β-Al1.25In0.5Ga0.25O3/β-In0.5Al1.5O3 heterojunction on a (001) β-Ga2O3 substrate / an ML model of a dielectric-dependent hybrid + spin-orbit coupling (remark: this method failed a lab check) / electron barrier from the first layer into the second 0.4 eV
BaTiO3/CaZrO3 heterojunction on a (001) BiSc0.25Lu0.75O3 substrate / an ML model of a dielectric-dependent hybrid + spin-orbit coupling (remark: this method failed a lab check) / electron barrier from the first layer into the second 2.2 eV
NaSbO3/KSb0.75Ta0.25O3 heterojunction on a (001) KTa0.5Nb0.5O3 substrate / an ML model of a dielectric-dependent hybrid + spin-orbit coupling (remark: this method failed a lab check) / electron barrier from the first layer into the second 0.3 eV
β-Al0.75In0.5Ga0.75O3/β-Al0.75In0.25GaO3 on β-AlIn0.25Ga0.75O3(−201) / an ML model of a dielectric-dependent hybrid + spin-orbit coupling (remark: this method failed a lab check) / electron barrier from the first layer into the second 0.3 eV
La0.5Bi0.5Ga0.5Y0.5O3/Bi0.5La0.5LuO3 heterojunction on a (001) La0.5Bi0.5LuO3 substrate / an ML model of a dielectric-dependent hybrid + spin-orbit coupling (remark: this method failed a lab check) / electron barrier from the first layer into the second 0.3 eV
β-Al0.25In0.25Ga1.5O3/β-Al0.75In0.5Ga0.75O3 heterojunction on a (010) β-Al1.5Ga0.5O3 substrate / an ML model of a dielectric-dependent hybrid + spin-orbit coupling (remark: this method failed a lab check) / electron barrier from the first layer into the second -0.1 eV
KTa0.25Nb0.75O3/Y0.5Bi0.5Al0.25Sc0.75O3 on GdScO3(001) / an ML model of a dielectric-dependent hybrid + spin-orbit coupling (remark: this method failed a lab check) / electron barrier from the first layer into the second 2.0 eV
PbSnO3/LaScO3 heterojunction on a (001) SrHfO3 substrate / an ML model of a dielectric-dependent hybrid + spin-orbit coupling (remark: this method failed a lab check) / electron barrier from the first layer into the second 2.6 eV
Ba0.5Pb0.5TiO3/KTa0.5Sb0.5O3 on KNb0.25Sb0.75O3(001) / an ML model of a dielectric-dependent hybrid + spin-orbit coupling (remark: this method failed a lab check) / electron barrier from the first layer into the second 1.2 eV
Y0.5Bi0.5ScO3/SrSnO3 on KTa0.5Sb0.5O3(001) / an ML model of a dielectric-dependent hybrid + spin-orbit coupling (remark: this method failed a lab check) / electron barrier from the first layer into the second -1.4 eV
SrZrO3/SrSnO3 heterojunction on a (001) NaNbO3 substrate / an ML model of a dielectric-dependent hybrid + spin-orbit coupling (remark: this method failed a lab check) / electron barrier from the first layer into the second -1.5 eV
LaSc0.25Al0.75O3/Na0.5K0.5TaO3 heterojunction on a (001) BaTi0.5Ge0.5O3 substrate / an ML model of a dielectric-dependent hybrid + spin-orbit coupling (remark: this method failed a lab check) / electron barrier from the first layer into the second -2.2 eV
β-Al0.5In0.25Ga1.25O3/β-Ga0.75Al1.25O3 heterojunction on a (010) β-Al0.5In0.5GaO3 substrate / an ML model of a dielectric-dependent hybrid + spin-orbit coupling (remark: this method failed a lab check) / electron barrier from the first layer into the second 0.9 eV
β-In0.5Al1.5O3/β-AlGaO3 heterojunction on a (001) β-In0.25Ga1.75O3 substrate / an ML model of a dielectric-dependent hybrid + spin-orbit coupling (remark: this method failed a lab check) / electron barrier from the first layer into the second 0.0 eV
PbSn0.25Ti0.75O3/SrTiO3 on LaScO3(001) / an ML model of a dielectric-dependent hybrid + spin-orbit coupling (remark: this method failed a lab check) / electron barrier from the first layer into the second 0.2 eV
K0.5Na0.5Nb0.5Sb0.5O3/LaScO3 heterojunction on a (001) KTaO3 substrate / an ML model of a dielectric-dependent hybrid + spin-orbit coupling (remark: this method failed a lab check) / electron barrier from the first layer into the second 2.1 eV